Output of a DFT surrogate for real and hypothetical materials:

GeSi3Sn12Te8 [Immm] / ML-r2SCAN+rVV10 / imaginary part of the interband dielectric function at 1 eV 34.0
Cu2Si3PdF18 [R-3] / ML-DFT-r2SCAN / transverse elastic wave velocity v_t 2.58 km/s